Machine-learning estimates for known or invented materials.

formula, theory, remark, CBM of GaAs₀.₄₃₇₅Sb₀.₅₆₂₅ relative to Al₀.₅₆₂₅Ga₀.₄₃₇₅As₀.₁₈₇₅Sb₀.₈₁₂₅ [eV]
Al₀.₅₆₂₅Ga₀.₄₃₇₅As₀.₁₈₇₅Sb₀.₈₁₂₅/GaAs₀.₄₃₇₅Sb₀.₅₆₂₅ on a (001) In₀.₂₅Al₀.₇₅As substrate, ML-HSE06 + spin-orbit coupling, this method failed a lab check, -0.18